Estimates for ideal, clean interfaces

## ScAlN2(110) [wurtzite (10-10)] with a trigonal SiO2(01-11) overlayer
estimated r²SCAN+rVV10 results
work of separation per unit area: 2 J m⁻²

## P6/mmm ZrB2(10-11) on Fm-3m Xe(110)
estimated r²SCAN+rVV10 results
remark: this method failed a lab check: work of separation
work of separation per unit area: 0.3 J m⁻²

## Fddd TiSi2(010) on Pm-3m Ti3AlN(100)
estimated r²SCAN+rVV10 results
work of separation per unit area: 2.7 J m⁻²

## Zr2InN(0001) with a WC(10-10) overlayer
estimated r²SCAN+rVV10 results
work of separation per unit area: 5.6 J m⁻²

## Ta2Te3(20-1) with a Ti3Se4(10-10) overlayer
estimated r²SCAN+rVV10 results
work of separation per unit area: 0.9 J m⁻²

## Ba2ZnN2(110) with a GaSb(110) overlayer
estimated r²SCAN+rVV10 results
work of separation per unit area: 1 J m⁻²

## FeP2(010) with a GeSb2Te4(0001) overlayer
estimated r²SCAN+rVV10 results
work of separation per unit area: 0.4 J m⁻²

## P42/mnm RuIn3(101) on Pnma GeS(001)
estimated r²SCAN+rVV10 results
work of separation per unit area: 1.2 J m⁻²

## Re(0001) deposited on In2O3(01−12) (corundum structure)
estimated r²SCAN+rVV10 results
remark: this method failed a lab check: a work of adhesion's change between two substrates
interface separation energy: 2.2 J m⁻²

## NiSi(111) with a CuSe2(101) overlayer
estimated r²SCAN+rVV10 results
work of separation per unit area: 1.8 J m⁻²

## PbBrF(001) with a Co2FeAl(110) overlayer
estimated r²SCAN+rVV10 results
remark: this method failed a lab check: work of separation
work of separation per unit area: 0.7 J m⁻²

## KYS2(0001) with a Ga2Te5(100) overlayer
estimated r²SCAN+rVV10 results
work of separation per unit area: 0.3 J m⁻²